Task: estimate the ML-r2SCAN meta-GGA result for TeBeS2 (Pa-3, No. 205).
Answer: electronic permittivity by r2SCAN 9.3